Values estimated by a neural network for real and hypothetical materials

- Mn₆CaRa₂O₆N₆ (space group R-3): ML-r2SCAN shifted to the HSE06 gap coefficient of direct absorption for 589 nm light 6.1 per μm
- Ce₂TeSe₃S₁₂ (space group P4/nmm): ML-r2SCAN shifted to the HSE06 gap coefficient of direct absorption for 589 nm light 8.2 per μm